Predictions of a model fitted to DFT for real and hypothetical materials:

Mo₉H₂₃C₂₈N₇O₁₂ in P6₃mc was studied in ML-r2SCAN+rVV10 shifted to the HSE06 gap, where its photon energy hν at the 10 per micron onset of direct absorption equals 2.3 eV. Within ML-r2SCAN+rVV10 shifted to the HSE06 gap, C₁₆H₂₆Cl₄N₂O₈Se in P1̄ is found to have a photon energy hν at the 10 per micron onset of direct absorption of 4.4 eV.